Calculated results with some random noise added

At the approximate HSE06 level, Sr at the Hf position complexed with W at the Hf position in ordered Hf$_{0.5}$Zr$_{0.5}$O$_{2}$ (Pc) (an ordered alloy) shows a binding energy E$_{b}$ (Sr$_\text{Hf}$′′ + W$_\text{Hf}^{×}$ ⇌ (Sr$_\text{Hf}$–W$_\text{Hf}$)′′, positive = bound) of -0.13 eV. At the approximate HSE06 level, Mg at the Hf position complexed with Ti at the Hf position in m-hafnia shows a binding energy E$_{b}$ (Mg$_\text{Hf}$′′ + Ti$_\text{Hf}^{×}$ ⇌ (Mg$_\text{Hf}$–Ti$_\text{Hf}$)′′, positive = bound) of 0.14 eV. At the approximate HSE06 level, Be at the Ga position complexed with Be at the Ga position in zincblende gallium antimonide shows a binding energy E$_{b}$ (Be$_\text{Ga}$′ + Be$_\text{Ga}$′ ⇌ (Be$_\text{Ga}$–Be$_\text{Ga}$)′′, positive = bound) of 0.07 eV. According to approximate HSE06, Al at the Ge position complexed with Y at the Ge position in α-quartz germania (P3$_{1}$21) (remark: Al_Ge–Y_Ge can rearrange into a lower defect; Y_Ge can rearrange into a lower defect) has a binding energy E$_{b}$ (Al$_\text{Ge}^{×}$ + Y$_\text{Ge}^{×}$ ⇌ (Al$_\text{Ge}$–Y$_\text{Ge}$)$^{×}$, positive = bound) of 1.35 eV. At the approximate HSE06 level, S at the O position complexed with Cu at an interstitial site in quartz (silica) (P3$_{2}$21) shows a binding energy E$_{b}$ (neutral pair from neutral constituents, positive = bound) of 0.05 eV. At the approximate HSE06 level, B at the Be position complexed with B at the Be position in α-beryllium oxide shows a binding energy E$_{b}$ (B$_\text{Be}$′ + B$_\text{Be}^{×}$ ⇌ (B$_\text{Be}$–B$_\text{Be}$)′, positive = bound) of 2.8 eV. At the approximate HSE06 level, Li at the Ga position complexed with Li at an interstitial site in beta-gallium(III) oxide shows a binding energy E$_{b}$ (E$_{F}$ at midgap, positive = bound) of 1.79 eV. According to approximate HSE06, Hf on Al's site next to interstitial H in wurtzite AlN (P63mc) has a binding energy E$_{b}$ (E$_{F}$ at the CBM, positive = bound) of 0.63 eV. At the approximate HSE06 level, C on B's site next to Mg on B's site in BN (F-43m) shows a binding energy E$_{b}$ (C$_\text{B}^{•}$ + Mg$_\text{B}^{×}$ ⇌ (C$_\text{B}$–Mg$_\text{B}$)$^{•}$, positive = bound) of 0.39 eV. At the approximate HSE06 level, C on Ge's site next to interstitial F in diamond-cubic Ge (Fd-3m) shows a binding energy E$_{b}$ (C$_\text{Ge}^{×}$ + F$_\text{i}^{•}$ ⇌ (C$_\text{Ge}$–F$_\text{i}$)$^{•}$, positive = bound) of 0.36 eV. At the approximate HSE06 level, C at the O position complexed with N at the O position in baddeleyite (zirconium dioxide) (remark: a level of C_O–N_O may be missing) shows a binding energy E$_{b}$ (E$_{F}$ at the CBM, positive = bound) of -0.2 eV. According to approximate HSE06, a substitutional Au impurity complexed with a substitutional Te impurity in diamond cubic silicon has a binding energy E$_{b}$ (neutral pair from neutral constituents, positive = bound) of 2.06 eV. According to approximate HSE06, Ag at the Cd position complexed with a Cd monovacancy in zincblende cadmium telluride (F$\bar{4}$3m) (remark: Ag_Cd–v_Cd can rearrange into a lower defect) has a binding energy E$_{b}$ (E$_{F}$ at midgap, positive = bound) of -0.15 eV. At the approximate HSE06 level, Ta at the Sn position complexed with Zn at the Sn position in cassiterite (tin dioxide) shows a binding energy E$_{b}$ (E$_{F}$ at the CBM, positive = bound) of 1.6 eV. At the approximate HSE06 level, Ca at the La position complexed with a La monovacancy in rhombohedral perovskite LAO (remark: Ca_La–v_La(-4) may not be converged) shows a binding energy E$_{b}$ (Ca$_\text{La}$′ + V$_\text{La}$′′′ ⇌ (Ca$_\text{La}$–V$_\text{La}$)′′′′, positive = bound) of -0.49 eV. At the approximate HSE06 level, Ga at the Al position complexed with an O monovacancy in alpha-aluminum oxide (remark: some electrons of Ga_Al(-2) may be the host's own) shows a binding energy E$_{b}$ (Ga$_\text{Al}$′′ + V$_\text{O}^{×}$ ⇌ (Ga$_\text{Al}$–V$_\text{O}$)′′, positive = bound) of 1.93 eV. According to approximate HSE06, Li at the Zn position complexed with Li at the Zn position in IGZO (InGaZnO$_{4}$) (P2/m) (an ordered alloy) has a binding energy E$_{b}$ (Li$_\text{Zn}$′ + Li$_\text{Zn}^{×}$ ⇌ (Li$_\text{Zn}$–Li$_\text{Zn}$)′, positive = bound) of 0.06 eV. According to approximate HSE06, a vacancy of Ga next to a vacancy of N in wurtzite GaN (P63mc) has a binding energy E$_{b}$ (V$_\text{Ga}^{•}$ + V$_\text{N}^{••}$ ⇌ (V$_\text{Ga}$–V$_\text{N}$)$^{•••}$, positive = bound) of 2.28 eV. According to approximate HSE06, Ge on Si's site next to Mg on Si's site in 4H-SiC (P63mc) has a binding energy E$_{b}$ (Ge$_\text{Si}^{×}$ + Mg$_\text{Si}$′ ⇌ (Ge$_\text{Si}$–Mg$_\text{Si}$)′, positive = bound) of 0.19 eV. At the approximate HSE06 level, B at the Si position complexed with Si on the N site in beta-silicon nitride (P6$_{3}$/m) (remark: B_Si–Si_N(0) can rearrange into a lower defect; B_Si–Si_N can rearrange into a lower defect) shows a binding energy E$_{b}$ (neutral pair from neutral constituents, positive = bound) of 4.57 eV. At the approximate HSE06 level, a Mg monovacancy complexed with H at an interstitial site in rocksalt magnesium oxide shows a binding energy E$_{b}$ (V$_\text{Mg}^{×}$ + H$_\text{i}^{•}$ ⇌ (V$_\text{Mg}$–H$_\text{i}$)$^{•}$, positive = bound) of 2.03 eV. At the approximate HSE06 level, Si at the In position complexed with Si at the In position in zincblende indium phosphide shows a binding energy E$_{b}$ (Si$_\text{In}^{•}$ + Si$_\text{In}^{•}$ ⇌ (Si$_\text{In}$–Si$_\text{In}$)$^{••}$, positive = bound) of -0.75 eV. At the approximate HSE06 level, Cl at the S position complexed with O at the S position in 2H-molybdenum disulphide (P6$_{3}$/mmc) shows a binding energy E$_{b}$ (Cl$_\text{S}^{×}$ + O$_\text{S}^{×}$ ⇌ (Cl$_\text{S}$–O$_\text{S}$)$^{×}$, positive = bound) of -0.05 eV. At the approximate HSE06 level, N on Te's site next to a vacancy of Zn in ZnTe (F-43m) (remark: N_Te–v_Zn can rearrange into a lower defect) shows a binding energy E$_{b}$ (N$_\text{Te}$′ + V$_\text{Zn}$′ ⇌ (N$_\text{Te}$–V$_\text{Zn}$)′′, positive = bound) of -0.01 eV.